Surrogate-model predictions

Task: estimate the ML-predicted r2SCAN+rVV10 result for Rh(100) (Fm-3m)/KCuO2(010) (Cmcm) (remark: this method failed a lab check: work of separation).
Answer: ideal work of separation (W_sep) 0.43 J/m^2

Task: estimate the ML-predicted r2SCAN+rVV10 result for Hf(10-11) (P63/mmc)/K2Se3(110) (Cmc21) (remark: this method failed a lab check: work of separation).
Answer: ideal work of separation (W_sep) 2.47 J/m^2

Q: What does ML-predicted r2SCAN+rVV10 give for Ta(110) (Im-3m)/Sm(0001) (P63/mmc)?
A: The ideal work of separation (W_sep) is 3.11 J/m^2.

Q: What does ML-predicted r2SCAN+rVV10 give for BaI2(101) (Pnma)/BeSe(110) (F-43m)?
A: The ideal work of separation (W_sep) is 0.4 J/m^2.

Task: estimate the ML-predicted r2SCAN+rVV10 result for AlTi4N3(0001) (P63/mmc)/LaPd3(111) (Pm-3m).
Answer: ideal work of separation (W_sep) 3.78 J/m^2

Task: estimate the ML-predicted r2SCAN+rVV10 result for Li(110) (Im-3m)/Ca2AsI(10-11) (R-3m) (remark: this method failed a lab check: work of separation).
Answer: ideal work of separation (W_sep) 0.62 J/m^2

Q: What does ML-predicted r2SCAN+rVV10 give for Ti(0001)/Nb2O5(100) (remark: this method failed a lab check: a work of adhesion's change between two substrates)?
A: The separation work is 4.3 J/m^2.

Q: What does ML-predicted r2SCAN+rVV10 give for Fm-3m Cu(111) on I41/amd HfSiO4(101) (remark: this method failed a lab check: work of separation)?
A: The ideal work of separation (W_sep) is 1.09 J/m^2.

Q: What does ML-predicted r2SCAN+rVV10 give for SrMg2N2(0001) (P-3m1)/CuAlS2(101) (I-42d)?
A: The ideal work of separation (W_sep) is 1.22 J/m^2.

Task: estimate the ML-predicted r2SCAN+rVV10 result for P-6m2 MoC(10-10) on P-6m2 TaN(10-11).
Answer: ideal work of separation (W_sep) 5.22 J/m^2

Q: What does ML-predicted r2SCAN+rVV10 give for ScPtSb(100) (F-43m)/LiF(100) (Fm-3m)?
A: The ideal work of separation (W_sep) is 0.32 J/m^2.

Task: estimate the ML-predicted r2SCAN+rVV10 result for NbTe4(100) (P4/mcc)/NaCl(110) (Fm-3m) (remark: this method failed a lab check: work of separation).
Answer: ideal work of separation (W_sep) 0.21 J/m^2

Task: estimate the ML-predicted r2SCAN+rVV10 result for KCl(110) (Fm-3m)/YF3(010) (Pnma).
Answer: ideal work of separation (W_sep) 0.51 J/m^2

Task: estimate the ML-predicted r2SCAN+rVV10 result for ThTe(110) (Pm-3m)/Y2C(10-14) (R-3m).
Answer: ideal work of separation (W_sep) 1.64 J/m^2

Q: What does ML-predicted r2SCAN+rVV10 give for TiRe(110) (Pm-3m)/YSi(001) (Cmcm)?
A: The ideal work of separation (W_sep) is 3.12 J/m^2.

Q: What does ML-predicted r2SCAN+rVV10 give for SrAgP(10-10) (P63/mmc)/Li3NbO4(100) (I-43m)?
A: The ideal work of separation (W_sep) is 0.52 J/m^2.

Q: What does ML-predicted r2SCAN+rVV10 give for CrB4(101) (Pnnm)/LuS(100) (Fm-3m)?
A: The ideal work of separation (W_sep) is 2.63 J/m^2.

Task: estimate the ML-predicted r2SCAN+rVV10 result for Nb5N6(10-10) (P63/mcm)/Ba2ZrS4(001) (I4/mmm) (remark: this method failed a lab check: work of separation).
Answer: ideal work of separation (W_sep) 1.91 J/m^2

Task: estimate the ML-predicted r2SCAN+rVV10 result for NbN(100) (Fm-3m)/Ti3SiC2(10-12) (P63/mmc).
Answer: ideal work of separation (W_sep) 3.18 J/m^2

Q: What does ML-predicted r2SCAN+rVV10 give for Im-3m V(110) on Pm-3n Nb3Te(110)?
A: The ideal work of separation (W_sep) is 4.93 J/m^2.

Task: estimate the ML-predicted r2SCAN+rVV10 result for Au(100) (Fm-3m)/ScAl3N4(010) (Cm) [wurtzite (11-20)] (remark: this method failed a lab check: work of separation).
Answer: ideal work of separation (W_sep) 1.51 J/m^2

Task: estimate the ML-predicted r2SCAN+rVV10 result for Ba3As2O8(01-12) (R-3m)/CuInSe2(110) (I-42d).
Answer: ideal work of separation (W_sep) 0.83 J/m^2

Q: What does ML-predicted r2SCAN+rVV10 give for P63/mmc Be(0001) on Fm-3m NiO(100) (remark: this method failed a lab check: work of separation)?
A: The ideal work of separation (W_sep) is 1.3 J/m^2.

Task: estimate the ML-predicted r2SCAN+rVV10 result for Ag(110) (Fm-3m)/ScPt(111) (Pm-3m).
Answer: ideal work of separation (W_sep) 2.45 J/m^2

Q: What does ML-predicted r2SCAN+rVV10 give for TiIr3(100) (Pm-3m)/Ga2AsP(112) (P-4m2) [zincblende (110)] (remark: this method failed a lab check: work of separation)?
A: The ideal work of separation (W_sep) is 3.44 J/m^2.

Task: estimate the ML-predicted r2SCAN+rVV10 result for P63/mmc Re(10-11) on Fd-3m Ge(100) (remark: this method failed a lab check: work of separation).
Answer: ideal work of separation (W_sep) 3.3 J/m^2

Q: What does ML-predicted r2SCAN+rVV10 give for Fd-3m Ti2C(111) on F-43m GaN(111)A (remark: this method failed a lab check: work of separation)?
A: The ideal work of separation (W_sep) is 5.61 J/m^2.

Q: What does ML-predicted r2SCAN+rVV10 give for ZrO2(111) (Fm-3m)/SrMg2N2(0001) (P-3m1)?
A: The ideal work of separation (W_sep) is 1.82 J/m^2.

Task: estimate the ML-predicted r2SCAN+rVV10 result for Ir(111) (Fm-3m)/In(101) (I4/mmm).
Answer: ideal work of separation (W_sep) 3.31 J/m^2

Q: What does ML-predicted r2SCAN+rVV10 give for ZrSi2(021) (Cmcm)/HgIn(01-12) (R-3m)?
A: The ideal work of separation (W_sep) is 1.33 J/m^2.

Task: estimate the ML-predicted r2SCAN+rVV10 result for Ti3Al(10-10) (P63/mmc)/Ga(111) (Cmce).
Answer: ideal work of separation (W_sep) 3.35 J/m^2

Q: What does ML-predicted r2SCAN+rVV10 give for LaCrO3(001) (Pnma)/CuCl(110) (F-43m)?
A: The ideal work of separation (W_sep) is 0.73 J/m^2.